Neural-network predictions for real and hypothetical materials (not simulated directly):

With ML-DFT-HSE06, we obtain for tetragonal SrMo2O7 (P4/mbm, tetragonal) an electronic permittivity of 3.53.
Calculations on monoclinic Ca5Si6O17·6H2O (Cm, monoclinic) with ML-DFT-r2SCAN yield an electronic permittivity of 2.54.
With ML-DFT-HSE06, we obtain for CaGa3SiBi3O12 (P21/c) an electronic permittivity of 3.97.
With ML-DFT-HSE06, we obtain for K2PbCr2O8 (R-3m) an electronic permittivity of 3.55.
Calculations on monoclinic Li3Y2InF12 (P2/c, monoclinic) with ML-DFT-HSE06 yield an electronic permittivity of 2.15.
Calculations on AcCl3 (P63/m) with ML-r2SCAN and r2SCAN+rVV10 yield an electronic permittivity of 3.26.
Calculations on rhombohedral Sr5Hf4PtO15 (R3m, rhombohedral) with ML-DFT-r2SCAN yield an electronic permittivity of 4.42.
Calculations on trigonal K2Sm2SeO7 (P3112, trigonal) with ML-DFT-HSE06 yield an electronic permittivity of 3.20.